Surrogate-model predictions

## cubic Y2C3(100) on tetragonal LiOH(001)
ML-predicted r2SCAN+rVV10 results
remark: this method failed a lab check: work of separation
work of separation: 1.06 J/m²

## cubic Nb3Ge(100) on tetragonal Zr9S2(101)
ML-predicted r2SCAN+rVV10 results
work of separation: 3.8 J/m²

## P63/m Ti3Se4(10-10) on Pm-3n V3Ge(100)
ML-predicted r2SCAN+rVV10 results
work of separation: 2.43 J/m²

## Bi(0001) on top of Ta-terminated tungsten carbide-structured TaN(10−11)
ML-predicted r2SCAN+rVV10 results
remark: this method has passed no lab check, and failed one on pairs that react
work of separation: 1.57 J/m²

## Ir(111) on top of MoO2(010)
ML-predicted r2SCAN+rVV10 results
remark: this method has passed no lab check, and failed one on pairs that react
work of separation: 1.83 J/m²

## tetragonal MgGeP2(110) on tetragonal Bi2O2Se(101)
ML-predicted r2SCAN+rVV10 results
work of separation: 0.6 J/m²

## tetragonal SrGa4(101) on tetragonal MgGeAs2(100)
ML-predicted r2SCAN+rVV10 results
remark: this method failed a lab check: work of separation
work of separation: 1.38 J/m²

## hexagonal YGa2(10-11) on cubic VTc(111)
ML-predicted r2SCAN+rVV10 results
work of separation: 3.41 J/m²